Estimates from a network trained on simulations for possibly hypothetical materials:

ML-r2SCAN+rVV10 run on Pm-3m HoMg(100) on C2/c BiO2(11-1) (remark: this method failed a lab check) finished: interfacial work of separation = 6.67 J/m^2
ML-r2SCAN+rVV10 run on cubic Cu₃NbSe₄(110) on a tetragonal BaSe₃(001) substrate (remark: this method failed a lab check) finished: interfacial work of separation = 0.63 J/m^2
ML-r2SCAN+rVV10 run on Pmn21 Cu2ZnSiS4(110) on Ibam SiS2(110), fit 3 (remark: this method failed a lab check) finished: interfacial work of separation = 0.23 J/m^2
ML-r2SCAN+rVV10 run on hexagonal CdS(112̄0) on a tetragonal SrWO₄(101) substrate (remark: this method failed a lab check) finished: interfacial work of separation = 0.50 J/m^2
ML-r2SCAN+rVV10 run on hexagonal LaGa₂(101̄2) on a monoclinic BiSe₂(101̄) substrate (remark: this method failed a lab check) finished: interfacial work of separation = 2.38 J/m^2
ML-r2SCAN+rVV10 run on trigonal ZrTe₂(0001) on a 4H SiC(101̄0) substrate (remark: this method failed a lab check) finished: interfacial work of separation = 0.67 J/m^2
ML-r2SCAN+rVV10 run on monoclinic Nb₆C₅(111̄) on an orthorhombic perovskite YScO₃(001) substrate (remark: this method failed a lab check) finished: interfacial work of separation = 2.20 J/m^2
ML-r2SCAN+rVV10 run on rhombohedral SrCN₂(112̄0) on a wolframite-type InNbO₄(111̄) substrate (remark: this method failed a lab check) finished: interfacial work of separation = 1.08 J/m^2
ML-r2SCAN+rVV10 run on orthorhombic YF₃(010) on a tetragonal CdSiAs₂(110) substrate (remark: this method failed a lab check) finished: interfacial work of separation = 0.41 J/m^2
ML-r2SCAN+rVV10 run on P2/c Lu2WO6(100) on Fd-3m LaMg2(111) (remark: this method failed a lab check) finished: interfacial work of separation = 2.31 J/m^2
ML-r2SCAN+rVV10 run on cubic RbH(110) on a hexagonal MoTe₂(0001) substrate (remark: this method failed a lab check) finished: interfacial work of separation = 0.23 J/m^2
ML-r2SCAN+rVV10 run on cubic SrSe(100) on a cementite-type Cr₃C(001) substrate (remark: this method failed a lab check) finished: interfacial work of separation = 1.63 J/m^2